Surrogate-model predictions

According to ML-predicted r²SCAN+rVV10, the ScB12(110)/BiI3(01-12) interface (remark: this method failed a lab check: work of separation) has a work of separation W_sep of 1.18 J/m2.
At the ML-predicted r²SCAN+rVV10 level, the BaNb7O9(001)/LiI(100) interface (remark: this method failed a lab check: work of separation) shows a work of separation W_sep of 0.77 J/m2.
At the ML-predicted r²SCAN+rVV10 level, Be(0001) bonded to lithiophosphate-type Li3PO4(110) (remark: this method failed a lab check: a work of adhesion's change between two substrates) shows a work of separation W_sep of 0.54 J/m2.
At the ML-predicted r²SCAN+rVV10 level, Cmcm Zr3AlN(001) on Ccce AuSn4(001) shows a work of separation W_sep of 2.11 J/m2.
According to ML-predicted r²SCAN+rVV10, P42/mnm CrO2(100) on Fm-3m MgO(100) (remark: this method failed a lab check: work of separation) has a work of separation W_sep of 1.16 J/m2.
At the ML-predicted r²SCAN+rVV10 level, the LaSe(100)/PtGe2(110) interface shows a work of separation W_sep of 1.65 J/m2.
According to ML-predicted r²SCAN+rVV10, P42/mnm GeO2(100) on P-3m1 SrMg2As2(10-11) has a work of separation W_sep of 0.71 J/m2.
At the ML-predicted r²SCAN+rVV10 level, the TbTe(100)/Cu2O(111) interface (remark: this method failed a lab check: work of separation) shows a work of separation W_sep of 1.77 J/m2.
At the ML-predicted r²SCAN+rVV10 level, the MgPd(100)/Sr2TiO4(001) interface (remark: this method failed a lab check: work of separation) shows a work of separation W_sep of 1.01 J/m2.
At the ML-predicted r²SCAN+rVV10 level, the ZrRu(110)/monoclinic Ga2O3(100) interface (remark: this method failed a lab check: work of separation) shows a work of separation W_sep of 1.74 J/m2.
At the ML-predicted r²SCAN+rVV10 level, I4/mcm CuAl2(110) on I4/mmm TiAl3(101) shows a work of separation W_sep of 2.91 J/m2.
According to ML-predicted r²SCAN+rVV10, Fm-3m Cu(111) on Pmmn Cu3Ge(001) has a work of separation W_sep of 2.98 J/m2.